Crystal  Symmetry  System  Theory  Adsorption energy of H by HSE06 [eV]
Ni$_{12}$Cu$_{6}$Co  R$\bar{3}$  (01$\bar{1}$5) facet  an ML model of the study of adsorption in HSE06 (starting from r2SCAN's structures)  -0.71